Au₂SiS₃ (Cmce, #64) by ML-r2SCAN+rVV10 -> SOC-corrected cohesive energy 3.96 eV atom⁻¹
Ga2Co3Cu5Pd2Pt5Rh3 (Pmmm) by ML-r²SCAN -> SOC-corrected cohesive energy 4.65 eV atom⁻¹